Estimated by a model fitted to DFT

When I4/mcm CuAl2(110) on P63/mmc Mg(0001) is calculated with surrogate r2SCAN+rVV10, the ideal work of separation (W_sep) is 1.67 J/m^2.
We ran surrogate r2SCAN+rVV10 on a film of ThIr5 (0001) on AlB2 (0001) and found that its ideal work of separation (W_sep) is 6.54 J/m^2.
We ran surrogate r2SCAN+rVV10 on Pm-3m SrMg(110) on Pm-3m ZrRu(110) and found that its ideal work of separation (W_sep) is 2.2 J/m^2.
When a film of ZrAl3 (101) on Cu2O (110) is calculated with surrogate r2SCAN+rVV10 (remark: this method failed a lab check: work of separation), the ideal work of separation (W_sep) is 2.92 J/m^2.
When a film of CuCrO2 (1-102) on Li3TaO4 (001) is calculated with surrogate r2SCAN+rVV10, the ideal work of separation (W_sep) is 1.66 J/m^2.
We ran surrogate r2SCAN+rVV10 on a film of TiSe (10-10) on AgAlSe2 (110) (remark: this method failed a lab check: work of separation) and found that its ideal work of separation (W_sep) is 0.58 J/m^2.
We ran surrogate r2SCAN+rVV10 on a film of MgMoN2 (0001) on NaNO3 (0001) and found that its ideal work of separation (W_sep) is 1.85 J/m^2.
When a film of Cu2GeTe3 (101) on Ti2GaC (0001) is calculated with surrogate r2SCAN+rVV10, the ideal work of separation (W_sep) is 3.11 J/m^2.
When a film of Ge2ON2 (110) on TiO2 (112) (I4_1/amd) is calculated with surrogate r2SCAN+rVV10, the ideal work of separation (W_sep) is 1.98 J/m^2.
We ran surrogate r2SCAN+rVV10 on a film of LaCuOSe (102) on Sr3Ti2O7 (001) and found that its ideal work of separation (W_sep) is 0.95 J/m^2.
We ran surrogate r2SCAN+rVV10 on Cc Cu2SnS3(010) on P63mc GaN(11-20) and found that its ideal work of separation (W_sep) is 0.69 J/m^2.
When a film of V2C (010) on ThIr5 (11-21) is calculated with surrogate r2SCAN+rVV10, the ideal work of separation (W_sep) is 5.56 J/m^2.
We ran surrogate r2SCAN+rVV10 on a film of CoB (001) on ScB12 (100) and found that its ideal work of separation (W_sep) is 4.24 J/m^2.
We ran surrogate r2SCAN+rVV10 on a film of HfH2 (112) on monoclinic HfZrO4 (001) [ferroelectric hafnia (100)] (remark: this method failed a lab check: work of separation) and found that its ideal work of separation (W_sep) is 1.65 J/m^2.
When a film of hexagonal Co (0001) on MoB (001) is calculated with surrogate r2SCAN+rVV10, the ideal work of separation (W_sep) is 5.38 J/m^2.
We ran surrogate r2SCAN+rVV10 on a film of ThRh3 (100) on ZnGa2Te4 (100) (remark: this method failed a lab check: work of separation) and found that its ideal work of separation (W_sep) is 2.75 J/m^2.
When a film of NiGe (101) on rhombohedral LaAlO3 (10-14) is calculated with surrogate r2SCAN+rVV10 (remark: this method failed a lab check: work of separation), the ideal work of separation (W_sep) is 1.32 J/m^2.
We ran surrogate r2SCAN+rVV10 on a film of Ni2Si (101) on PdGe (101) and found that its ideal work of separation (W_sep) is 3.36 J/m^2.
We ran surrogate r2SCAN+rVV10 on a film of Pt2Si (101) on InBi (001) and found that its ideal work of separation (W_sep) is 1.27 J/m^2.
When a film of Sr2Ru3O10 (10-1) on GaP (100) is calculated with surrogate r2SCAN+rVV10 (remark: this method failed a lab check: work of separation), the ideal work of separation (W_sep) is 2.29 J/m^2.
When a film of NdPt2 (100) on ScB2 (0001) is calculated with surrogate r2SCAN+rVV10, the ideal work of separation (W_sep) is 4.23 J/m^2.
We ran surrogate r2SCAN+rVV10 on a film of Co2B (110) on AlB2-type YSi2 (10-11) and found that its ideal work of separation (W_sep) is 3.96 J/m^2.
When a film of V2AlC (0001) on SrGeTeO6 (0001) is calculated with surrogate r2SCAN+rVV10 (remark: this method failed a lab check: work of separation), the ideal work of separation (W_sep) is 0.54 J/m^2.
When a film of Li (110) on RbH (100) is calculated with surrogate r2SCAN+rVV10 (remark: this method failed a lab check: work of separation), the ideal work of separation (W_sep) is 0.38 J/m^2.